# A fitted model's guesses (not first-principles results)

Se [P3₁21], N(Se) center
functional: ML-HSE06 hybrid DFT
remark: further charges may be stable
(1+/0) thermodynamic transition level above the valence band edge: 0.14 eV

Mg9V2O12 [C2/m], (201) surface, from the bulk band edges
functional: ML-HSE06 hybrid DFT
ionisation energy: 4.28 eV

Bi₃LuO₆(213̄4) surface [R3̄], from the bulk band edges
functional: ML-HSE06 hybrid DFT
ionisation energy: 5.23 eV

Ni(100)/BiOCl monolayer
functional: ML-r2SCAN+rVV10 with HSE06 band edges
remark: this method failed a lab check
electron barrier height: -0.33 eV